Estimates only: a machine-learned model predicted what each named method would give, and no value below is a calculation or measurement. Some random noise has been added.

Checked the estimated HSE06 binding energy (separated minus paired, all defects neutral) for SiGe (F-43m) containing one vanadium atom in an interstitial position and the Li interstitial as nearest neighbours and got 0.96 eV.
When interstitial Li attached to the dopant-decorated vacancy Al4V in germanium is treated with estimated HSE06, the trapping energy (energy released when the neutral cluster binds one more neutral interstitial) is 0.9 eV.
This section concerns a single Pt interstitial added to the dopant-decorated vacancy Be3V in germanium, whose interstitial trapping energy (energy before capture minus energy after, neutral charge states throughout) in estimated HSE06 is about 3.75 eV.
In the estimated HSE06 description of substitutional Be on the Si site as a nearest neighbour of As on the Si sublattice in SiGe, ordered as zinc blende (the real alloy is random), the pairing energy (isolated neutral defects minus neutral pair, positive if bound) is about 1.8 eV.
Based on estimated HSE06, the neutral-state binding energy for interstitial vanadium in the first coordination shell of substitutional Sb on the Si site in SiGe, ordered as zinc blende (the real alloy is random) is estimated at 0.4 eV.
Modelling an extra Li atom between lattice sites next to one Nb atom in an interstitial position in silicon with estimated HSE06, one finds that the association energy (energy released on pairing, with all species neutral) is 1.0 eV.
[estimated HSE06] The pair stabilization energy (energy saved by combining two neutral defects into a neutral complex) for Sb occupying one Si site and an interstitial Au atom side by side in SiGe (F-43m) is about 0.9 eV.
Applied to a vacancy with two P on neighbouring lattice sites in silicon after capturing an interstitial Pd atom (remark: all defects neutral), estimated HSE06 gives the binding energy of the added interstitial as 3.3 eV.
For one C atom in an interstitial position adjacent to Ag at an interstitial site in silicon, the neutral binding energy (referenced to the two isolated neutral defects, positive if pairing is favoured) expected from estimated HSE06 is 1.01 eV.
Modelling a dopant-vacancy complex of composition Ge4V in Si with the Cu interstitial attached with estimated HSE06, one finds that the interstitial trapping energy (energy before capture minus energy after, neutral charge states throughout) is 3.6 eV.
Question: For the nearest-neighbour configuration of Ni on a host lattice site and an interstitial Ta atom in silicon (remark: all defects neutral), what is the defect-pair binding energy in estimated HSE06? Answer: 2.2 eV.
With estimated HSE06, the interstitial detachment energy (cost of moving the added interstitial far from the cluster, all species neutral) for the Na_i defect bound to the vacancy-dopant cluster CV in silicon is 3.2 eV.
Turning to an interstitial Al atom immediately neighbouring an interstitial H atom in SiGe (F-43m), the estimated HSE06 pair binding strength (energy by which the neutral pair lies below its separate neutral constituents) amounts to 1.6 eV.
At the estimated HSE06 level, the interstitial trapping energy for one Ta atom in an interstitial position trapped by the vacancy-dopant cluster ZnV in Si (Fd-3m) (remark: all defects neutral) is 2.7 eV.
Here the overall cluster binding energy (all species neutral, positive when more stable than the fully separated parts) for a cluster of two Te and two Sn substituted next to a vacancy in germanium is given by estimated HSE06 as about 5.92 eV.
As for a single Y atom replacing Ge with interstitial Zn as its nearest neighbour in germanium, the binding energy (energy released when two neutral defects form a neutral pair) with estimated HSE06 comes out at about 3.5 eV.
